Estimates for ideal, clean interfaces

Q: What does ML-estimated r2SCAN+rVV10 give for cubic AlP(100) on top of orthorhombic Sb2S3(100)?
A: The work of separation is 0.6 J/m².

Q: What does ML-estimated r2SCAN+rVV10 give for bcc V(100) on top of rhombohedral CuInO2(01-12) (remark: this method failed a lab check: work of separation)?
A: The work of separation is 3.1 J/m².

Task: estimate the ML-estimated r2SCAN+rVV10 result for the TiAl(101)/V-terminated V3Si(001) interface (remark: this method has passed no lab check, and failed one on pairs that react).
Answer: work of separation 3.8 J/m²

Q: What does ML-estimated r2SCAN+rVV10 give for tetragonal TiH2(112) on top of tetragonal CoPt(100)?
A: The work of separation is 3.7 J/m².

Task: estimate the ML-estimated r2SCAN+rVV10 result for η′-Cu6Sn5(001) on top of cubic PrN(100) (remark: this method failed a lab check: work of separation).
Answer: work of separation 1.4 J/m²

Q: What does ML-estimated r2SCAN+rVV10 give for cubic MgAg(100) on top of tetragonal Bi2O2Se(112) (remark: this method failed a lab check: work of separation)?
A: The work of separation is 1.6 J/m².

Task: estimate the ML-estimated r2SCAN+rVV10 result for P213 CoSi(100) on R-3m NiBr2(0001) (remark: this method failed a lab check: work of separation).
Answer: work of separation 0.4 J/m²

Task: estimate the ML-estimated r2SCAN+rVV10 result for cubic LaRh2(111) on top of hexagonal Mg(0001).
Answer: work of separation 2 J/m²

Task: estimate the ML-estimated r2SCAN+rVV10 result for Cmc21 K2Se3(010) on Pca21 CoAsS(100).
Answer: work of separation 0.9 J/m²

Q: What does ML-estimated r2SCAN+rVV10 give for cubic DyH2(111) on top of orthorhombic K2Se3(110) (remark: this method failed a lab check: work of separation)?
A: The work of separation is 1.1 J/m².

Q: What does ML-estimated r2SCAN+rVV10 give for the Al(001)/InTaO4(010) interface (remark: this method failed a lab check: a work of adhesion's change between two substrates)?
A: The work of separation is 1.7 J/m².

Task: estimate the ML-estimated r2SCAN+rVV10 result for R32 Ni3S2(10-11) on Fm-3m Pt(111).
Answer: work of separation 2.4 J/m²

Q: What does ML-estimated r2SCAN+rVV10 give for Pm-3n Nb3Te(110) on P-4m2 CdZnTe2(112) [zincblende (110)] (remark: this method failed a lab check: work of separation)?
A: The work of separation is 2.1 J/m².

Q: What does ML-estimated r2SCAN+rVV10 give for Pm-3m AuZn(100) on P6322 Ni3N(11-21)?
A: The work of separation is 3.3 J/m².

Q: What does ML-estimated r2SCAN+rVV10 give for CsCl-type TmTl(110) on top of orthorhombic Ni2Ge(100)?
A: The work of separation is 2.8 J/m².

Q: What does ML-estimated r2SCAN+rVV10 give for cubic ScPd3(110) on top of fcc Al(100)?
A: The work of separation is 4.2 J/m².